Surrogate-model predictions (not first-principles results).

We ran ML-r2SCAN+rVV10 on Na8UO6 in No. 148 and found that its formation energy is -1.99 eV per atom.

We ran ML-r2SCAN+U on Fr3MnSn4 in No. 173 and found that its formation energy is -0.27 eV per atom.

We ran ML-DFT (PBEsol) on TlThF7 in P21/c and found that its formation energy is -3.08 eV per atom.

When Sc2NiZn3 in R-3m is calculated with ML-DFT (r2SCAN), the formation energy is -0.41 eV per atom.

When NaSr11Ti8V4N24 in No. 99 is calculated with ML-DFT (PBEsol), the formation energy is -1.37 eV per atom.

When LiGa3GeSb2 in No. 44 is calculated with ML-HSEsol, the formation energy is -0.24 eV per atom.

When K4Nb6SO19 in No. 2 is calculated with ML-DFT (r2SCAN), the formation energy is -2.63 eV per atom.

We ran ML-r2SCAN+rVV10 on FrCdCu2SnHg3Te8 in No. 59 and found that its formation energy is -0.30 eV per atom.

We ran ML-DFT (r2SCAN) on Ba2Sc6Ni5Pt2 in No. 217 and found that its formation energy is -0.50 eV per atom.

We ran ML-DFT (r2SCAN) on Co3ZnPd2 in P-3m1 and found that its formation energy is -0.05 eV per atom.

When Sc10ZrO2N10 in No. 12 is calculated with ML-DFT (r2SCAN), the formation energy is -2.37 eV per atom.

We ran ML-r2SCAN+rVV10 on ThOS (thorium oxysulfide) in No. 62 and found that its formation energy is -3.35 eV per atom.

We ran ML-DFT (r2SCAN) on BaLa4Au5 in No. 123 and found that its formation energy is -0.83 eV per atom.

When BaAu11Ga in C2/m is calculated with ML-DFT (r2SCAN), the formation energy is -0.25 eV per atom.

When Cr2AgGe3 in No. 30 is calculated with ML-DFT (r2SCAN), the formation energy is 0.08 eV per atom.

When Sr4Zn3Al in No. 71 is calculated with ML-DFT (r2SCAN), the formation energy is -0.16 eV per atom.

We ran ML-r2SCAN+rVV10 on Cu2CdSnTe4 in No. 31 and found that its formation energy is -0.23 eV per atom.

When BeInAlSiS6 in No. 144 is calculated with ML-r2SCANh, the formation energy is -0.94 eV per atom.

When ScMn3C2 in No. 38 is calculated with ML-DFT (PBEsol), the formation energy is -0.22 eV per atom.

We ran ML-DFT (r2SCAN) on HfTaBe4 in No. 191 and found that its formation energy is -0.23 eV per atom.

When Gd2MnGe2 in No. 127 is calculated with ML-DFT (r2SCAN), the formation energy is -0.76 eV per atom.

When Pt2ZnSi2 in No. 12 is calculated with ML-DFT (r2SCAN), the formation energy is -0.54 eV per atom.

We ran ML-DFT (r2SCAN) on TmCuMo2O8 in No. 15 and found that its formation energy is -2.37 eV per atom.

When Ti6Si12Sn2IrRh5 in No. 71 is calculated with ML-DFT (r2SCAN), the formation energy is -0.68 eV per atom.

We ran ML-hybrid DFT (HSE06) on CaGa2TiN4 in No. 7 and found that its formation energy is -0.92 eV per atom.

When MgGa2O2 in No. 141 is calculated with ML-DFT (r2SCAN), the formation energy is -1.66 eV per atom.

We ran ML-DFT (r2SCAN) on La4AuCu2 in No. 11 and found that its formation energy is -0.30 eV per atom.

When Ir16NiTi15O48 in No. 146 is calculated with ML-DFT (r2SCAN), the formation energy is -2.07 eV per atom.

When KCd8GaLu10S24 in No. 1 is calculated with ML-hybrid DFT (HSE06), the formation energy is -1.58 eV per atom.

When GdYV2Ga4O14 in No. 166 is calculated with ML-DFT (r2SCAN), the formation energy is -2.64 eV per atom.

When Be3AsP in Ia-3 is calculated with ML-DFT (r2SCAN), the formation energy is -0.21 eV per atom.

We ran ML-DFT (r2SCAN) on Sr2Pd3Sn4Ga in No. 115 and found that its formation energy is -0.66 eV per atom.